monoclinic Ca$_{3}$Pu$_{2}$Mg$_{4}$SnCl$_{2}$O$_{11}$ (space group C2/m); ML-r2SCAN; band gap E$_{g}$ neglecting spin-orbit coupling (r2SCAN) 1.0 eV
monoclinic C$_{12}$H$_{17}$Ir$_{3}$O$_{2}$S (space group Pc); ML-r2SCAN; band gap E$_{g}$ neglecting spin-orbit coupling (r2SCAN) 2.1 eV
WMo3Se4O4 (space group P3m1); ML-r2SCAN; band gap E$_{g}$ neglecting spin-orbit coupling (r2SCAN) 0.6 eV
triclinic Mg$_{3}$AlZnSb$_{2}$P$_{3}$ (space group P$\bar{1}$); ML-r2SCAN; band gap E$_{g}$ neglecting spin-orbit coupling (r2SCAN) 0.7 eV
C26H16Zn6 (space group P-1); ML-r2SCAN; band gap E$_{g}$ neglecting spin-orbit coupling (r2SCAN) 2.8 eV
rhombohedral CaZr(SO$_{4}$)$_{3}$ (space group R3c); ML-r2SCAN; band gap E$_{g}$ neglecting spin-orbit coupling (r2SCAN) 4.8 eV
orthorhombic W$_{3}$BrCl$_{7}$ (space group Pmma); ML-r2SCAN; band gap E$_{g}$ neglecting spin-orbit coupling (r2SCAN) 1.6 eV
C10H9N3O2Cr2 (space group P-1); ML-r2SCAN; band gap E$_{g}$ neglecting spin-orbit coupling (r2SCAN) 2.2 eV
C2H6CdISe (space group P21/c); ML-r2SCAN; band gap E$_{g}$ neglecting spin-orbit coupling (r2SCAN) 3.4 eV
Rb2NaInCl6 (space group Fm-3m); ML-r2SCAN; band gap E$_{g}$ neglecting spin-orbit coupling (r2SCAN) 3.9 eV
tetragonal TlBa$_{6}$In$_{2}$Ta$_{3}$O$_{18}$ (space group I4/m); ML-r2SCAN; band gap E$_{g}$ neglecting spin-orbit coupling (r2SCAN) 3.4 eV
Ag2InAlSeS3 (space group P1); ML-r2SCAN; band gap E$_{g}$ neglecting spin-orbit coupling (r2SCAN) 1.5 eV
ThMgH12S9N8 (space group P-1); ML-r2SCAN; band gap E$_{g}$ neglecting spin-orbit coupling (r2SCAN) 2.9 eV
hexagonal BaMgS$_{2}$ (space group P6$_{3}$/mmc); ML-r2SCAN; band gap E$_{g}$ neglecting spin-orbit coupling (r2SCAN) 2.4 eV
orthorhombic Pb$_{4}$Te$_{9}$ (space group Pca2$_{1}$); ML-r2SCAN; band gap E$_{g}$ neglecting spin-orbit coupling (r2SCAN) 0.5 eV
Ga20H10Cl2P2 (space group C2/c); ML-r2SCAN; band gap E$_{g}$ neglecting spin-orbit coupling (r2SCAN) 0.7 eV
trigonal Ba$_{3}$Te$_{2}$O (space group P$\bar{3}$m1); ML-r2SCAN; band gap E$_{g}$ neglecting spin-orbit coupling (r2SCAN) 1.9 eV
FrAuI3 (space group I4/mmm); ML-r2SCAN; band gap E$_{g}$ neglecting spin-orbit coupling (r2SCAN) 0.7 eV
Ba3SrS4 (space group P4/mmm); ML-r2SCAN; band gap E$_{g}$ neglecting spin-orbit coupling (r2SCAN) 2.5 eV
tetragonal RbTlAl$_{2}$F$_{8}$ (space group I$\bar{4}$); ML-r2SCAN; band gap E$_{g}$ neglecting spin-orbit coupling (r2SCAN) 5.9 eV
Se15H14FNO2 (space group C2); ML-r2SCAN; band gap E$_{g}$ neglecting spin-orbit coupling (r2SCAN) 1.8 eV
cubic BaCa$_{3}$TiAs$_{4}$ (space group P$\bar{4}$3n); ML-r2SCAN; band gap E$_{g}$ neglecting spin-orbit coupling (r2SCAN) 1.5 eV
Sr5(PO4)3Br (space group P63/m); ML-r2SCAN; band gap E$_{g}$ neglecting spin-orbit coupling (r2SCAN) 5.8 eV
orthorhombic Cs$_{6}$H$_{2}$ClF$_{3}$ (space group Pnma); ML-r2SCAN; band gap E$_{g}$ neglecting spin-orbit coupling (r2SCAN) 4.0 eV
monoclinic Rb$_{2}$Li$_{2}$HfSe$_{4}$ (space group C2/m); ML-r2SCAN; band gap E$_{g}$ neglecting spin-orbit coupling (r2SCAN) 1.3 eV
C5H4ClNO3 (space group Pna21); ML-r2SCAN; band gap E$_{g}$ neglecting spin-orbit coupling (r2SCAN) 2.4 eV
orthorhombic Li$_{2}$CdH$_{4}$ (space group Pnma); ML-r2SCAN; band gap E$_{g}$ neglecting spin-orbit coupling (r2SCAN) 3.7 eV
tetragonal NaSb$_{4}$F$_{13}$ (space group I$\bar{4}$); ML-r2SCAN; band gap E$_{g}$ neglecting spin-orbit coupling (r2SCAN) 5.4 eV
hexagonal ZnCa$_{2}$Al$_{6}$O$_{12}$ (space group P$\bar{6}$); ML-r2SCAN; band gap E$_{g}$ neglecting spin-orbit coupling (r2SCAN) 4.3 eV
triclinic ordered CdIn$_{0.5}$Ga$_{0.5}$GeN$_{3}$ (space group P1); ML-r2SCAN; band gap E$_{g}$ neglecting spin-orbit coupling (r2SCAN) 1.2 eV
triclinic Si$_{8}$H$_{8}$Cl$_{3}$N$_{3}$O$_{4}$S$_{2}$ (space group P$\bar{1}$); ML-r2SCAN; band gap E$_{g}$ neglecting spin-orbit coupling (r2SCAN) 4.7 eV
Sr$_{5}$(AsO$_{4}$)$_{3}$Cl apatite; ML-r2SCAN; band gap E$_{g}$ neglecting spin-orbit coupling (r2SCAN) 5.0 eV